Properties predicted by machine learning for materials that may not exist:

GaAgSi2P4 (100) (space group I-4, tetragonal), from the bulk band edges by ML-DFT-HSE06 -> ionization potential (IP) 5.64 eV
orthorhombic yttrium indate by ML-r2SCAN+rVV10 -> predicted band-gap energy 3.40 eV
NiAl (110) bonded to TiO2-terminated SrTiO3 (001) by ML-r2SCAN+rVV10 with HSE06 band edges -> Schottky barrier height for electrons 0.16 eV
Bi2In4S9 (001)/Tl (0001) junction by ML-r2SCAN+rVV10 (remark: this method failed a lab check) -> interface separation energy 0.69 J/m2
a-LaTiHfOx (La:Ti:Hf = 42:34:24) by ML-r2SCAN+rVV10 (remark: a learned potential made the glass) -> energy of formation ΔEf -3.65 eV atom⁻¹
SrRhFe2 (space group P4/mmm, tetragonal) by ML-DFT-r2SCAN -> shear modulus μ 33.8 GPa
PtSn2 on AlGaAs2 (001) by ML-DFT-r2SCAN -> interfacial energy per unit area (γ_int) 0.82 J/m2
Fe (110) bonded to Zr-terminated SrZrO3 (010) by ML-r2SCAN+rVV10 (remark: this method failed a lab check) -> work of interfacial separation per unit area 1.66 J/m2
β-Ga1.25Al0.75O3/β-Ga1.75In0.25O3 heterostructure on β-Al0.75In0.5Ga0.75O3(010) by an ML model of a dielectric-dependent hybrid + SOC (remark: this method failed a lab check) -> barrier height for electrons going from β-Al0.75Ga1.25O3 to β-In0.25Ga1.75O3 -0.91 eV
LaFeCuSn2 (space group P4/nmm) by ML-DFT-r2SCAN -> ΔHf -0.37 eV atom⁻¹
FeRh12Ir3 (space group P4/mmm), (110) surface by ML-DFT-r2SCAN -> E_surf 2.65 J/m2
Ta3AgC4 (116) (space group I4/mmm, tetragonal) by ML-DFT-r2SCAN -> work function 4.24 eV
a-TaSiLaOx (Ta:Si:La = 61:23:16) by ML-DFT-HSE06 (remark: a learned potential made the glass) -> predicted electronic gap counting tail states 4.91 eV
cubic perovskite thallium manganese trifluoride by ML-r2SCAN+U and HSE06 -> ε∞ 3.03
Mg2Zn9Y3 (space group Immm, orthorhombic) by ML-DFT-r2SCAN -> predicted band-gap energy 0.00 eV
BeKRbBr4 (space group P2_1/m, monoclinic) by ML-r2SCAN+rVV10 -> K0 16.3 GPa
crystalline Sc3Ti on amorphous HfO2 with 7 O/nm² between them by ML-DFT-r2SCAN (remark: a learned potential made the glass; this method failed a lab check) -> effective work function of the metal on the dielectric 3.38 eV
Ag10Pd2Ba (space group Fmmm, orthorhombic), neutral silver monovacancy, μ_Ag at the Ag-rich limit by ML-DFT-r2SCAN -> ΔEf 0.68 eV
K3Ca4Sn6S6O25 (space group P-1), (001) surface by ML-DFT-r2SCAN -> adsorption energy E_ads of O at the r2SCAN level 1.48 eV
Cu8AlSi2 (space group Immm) by ML-DFT-r2SCAN -> ΔHf -0.07 eV atom⁻¹
Ti12NiNd2 (space group P4/nbm, tetragonal) by ML-DFT-r2SCAN -> plasma frequency 1.97 eV
Pb0.5Ca0.5HfO3/LaScO3 heterostructure on SrHf0.75Ti0.25O3(001) by an ML model of a dielectric-dependent hybrid + SOC (remark: this method failed a lab check) -> barrier height for holes going from Ca0.5Pb0.5HfO3 to LaScO3 1.05 eV
Cu2PdCoLa6 (space group P-1, triclinic) by ML-DFT-r2SCAN -> plasma frequency 2.35 eV
a-AlSrSiOx (Al:Sr:Si = 58:24:18) by ML-DFT-r2SCAN (remark: a learned potential made the glass) -> per-atom formation energy -3.17 eV atom⁻¹